Rough figures, taken from calculations and perturbed at random.

With the approximate HSE06 functional, the E_b (neutral pair from neutral constituents, positive if bound) for a vacancy of Be next to interstitial H in wurtzite BeO (P63mc) works out to 7.9 eV.
Going by approximate HSE06, the E_b (E_F = E_v + E_g/2, positive if bound) for the S-O pair (S_C–Oᵢ) in 4H-SiC should be 0.09 eV.
Question: For SrZr0.5Ti0.5O3/BiInO3 on SrZr0.5Ti0.5O3(001) (remark: this method failed a lab check: barrier for electrons), what is the CBO (BiInO₃ relative to SrZr₀.₅Ti₀.₅O₃) in approximate dielectric-dependent hybrid with spin–orbit coupling? Answer: -0.19 eV.
The approximate r2SCAN+rVV10 with HSE06 band edges result for the CBO (BiBrTe relative to SnS₂) of a BiBrTe/SnS₂ heterobilayer is about 0.67 eV.
If you need the energy of vacancy formation for vacancy-mediated Zr diffusion on the W sublattice in W, approximate r2SCAN gives 3.30 eV.
In this work, the CBO (MoSeTe relative to WTe₂) for MoSeTe on WTe2 at the approximate r2SCAN+rVV10 with HSE06 band edges level is 0.07 eV.
In this work, the ΔE_seg per defect for Mo Σ5(310) GB + C_i (site 2) + C_Mo (loose site) in a ×2 cell at the approximate r2SCAN (Ansatz, on a learned potential's structure, coarse mesh) level is -0.33 eV.
Our approximate r2SCAN estimate of the energy of the lowest-lying structure found with net charge +1 and pair distance 4.54 Å, referenced to the closest pair for the Al-O pair (AlGa–ON) in GaN is about 0.0 eV.
For the β-Al₀.₅In₀.₂₅Ga₁.₂₅O₃–β-Ga₂O₃ heterointerface (substrate: β-Al₀.₇₅Ga₁.₂₅O₃(010)) (remark: this method failed a lab check: barrier for holes), approximate dielectric-dependent hybrid with spin–orbit coupling gives the VBO (β-Al₀.₅In₀.₂₅Ga₁.₂₅O₃ relative to β-Ga₂O₃) as 0.19 eV.
